Machine-learning estimates, not calculations

Compound  Space group  System  Theory  Remark  Result
monoclinic ZrO2  P21/c  Sb_Zr substitution beside Mo in place of one Zr atom  estimated HSE06  shallow levels aren't counted  (-1/-2) level measured from the valence band maximum 4.68 eV
rock-salt MgO  -  substitutional Ga on the O sublattice paired with a Ge_Mg substitution  ML-estimated HSE06  shallow levels aren't counted  transition level above valence band (+7/+5) 0.66 eV
wurtzite BeO  -  Ag on Be's site next to Ga on Be's site  ML-estimated HSE06  -  equilibrium binding energy at the conduction band's bottom -1.37 eV
zinc-blende GaAs  -  Sc-on-Ga substitution with a single O atom replacing As as its nearest neighbour  estimated HSE06  -  energy released by the reaction O_As(-1) + Sc_Ga(0) → O_As–Sc_Ga(-1) 0.92 eV
SiO2  P3221  Cd_int in charge state +2, α-quartz  ML-predicted r2SCAN  -  long-range migration barrier 0.16 eV
beta-Si3N4  P63/m  Fe_Si-La_Si pair  ML-estimated HSE06  -  fixed-charge binding energy (q = -2) -0.3 eV
alpha-quartz GeO2  -  Ti occupying one Ge site and an extra Cl atom between lattice sites side by side  surrogate HSE06  -  binding energy (attraction positive) for Ti_Ge(0) + Cl_i(+1) → Ti_Ge–Cl_i(+1) 0.57 eV
wurtzite ZnO  P63mc  complex of Be on the Zn site and a Ni atom at an interstitial site  ML-estimated HSE06  shallow levels aren't counted  +1/0 thermodynamic level (from VBM) 2.33 eV
2H-WS2  P63/mmc  lanthanum at a tungsten site paired with interstitial hydrogen  ML-predicted HSE06  shallow levels aren't counted  0/-1 thermodynamic level (from VBM) 0.55 eV
monoclinic HfO2  P21/c  complex of an extra Cu atom between lattice sites and a single N interstitial at nearest-neighbour separation  estimated HSE06  -  binding energy for E_F pinned at the conduction band's bottom 0.13 eV
hexagonal La2O3  P-3m1  Br on O's site next to Sn on La's site  surrogate HSE06  -  energy gain upon Br_O(+3) + Sn_La(+1) → Br_O–Sn_La(+4) 0.31 eV
diamond  -  empty C lattice site directly beside the Bi-on-C substitution  estimated HSE06  -  defect-pair binding energy for Bi_C(-1) + v_C(-1) → Bi_C–v_C(-2) 10.11 eV
GaN  P63mc  substitutional Mo on the Ga sublattice diffusing with a Ga vacancy [0], wurtzite  ML-r2SCAN  -  rate-limiting migration barrier 2.91 eV
3C-SiC  F-43m  substitutional Al on the C site and Ge on the Si sublattice side by side  surrogate HSE06  -  complex binding energy, Al_C(0) + Ge_Si(0) → Al_C–Ge_Si(0) 0.13 eV
HfSiO4  I41/amd  C on Hf's site next to Si on Hf's site  surrogate HSE06  -  binding energy (positive if they attract) (C_Hf(0) + Si_Hf(0) → C_Hf–Si_Hf(0)) 0.88 eV
zinc-blende CdTe  -  La interstitial [+3]  surrogate HSE06  -  migration barrier 1.19 eV
diamond cubic Si  Fd-3m  substitutional N on the Si sublattice beside substitutional Cr on the Si sublattice  estimated HSE06  -  binding energy (positive if they attract) (between neutral defects) 1.5 eV
wurtzite AlN  P63mc  Li on Al's site next to interstitial C  ML-estimated HSE06  -  stabilization energy of the pair in Li_Al(+1) + C_i(+2) → Li_Al–C_i(+3) 4.17 eV
alpha-Al2O3  R-3c  Zr substituting for Al and Y on the Al sublattice on neighbouring sites  ML-estimated HSE06  shallow levels aren't counted  transition level above valence band (0/-1) 6.99 eV
BAs  F-43m  -2 state of Zr on B moving with a neighbouring V_B, zinc-blende  estimated r2SCAN  -  kinetic barrier to long-range diffusion 3.65 eV
SiGe, ordered as zinc blende (the real alloy is random)  -  vacancy of Ge next to interstitial Cu  surrogate HSE06  shallow levels aren't counted  transition level above valence band (-1/-2) 0.88 eV
zinc-blende ZnS  -  Nb_Zn-V_Zn pair in the -2 charge state  ML-r2SCAN  -  migration barrier 1.62 eV
beta-Ga2O3  C2/m  Cd_Ga-Hf_Ga complex  surrogate HSE06  -  binding energy (positive if they attract) (Fermi level at the conduction band's bottom) 0.53 eV
HfZrO4  Pc  vacancy on the Hf sublattice as a nearest neighbour of a single O interstitial, an ordered alloy  surrogate HSE06  -  binding energy with the Fermi level at the conduction band's bottom -0.12 eV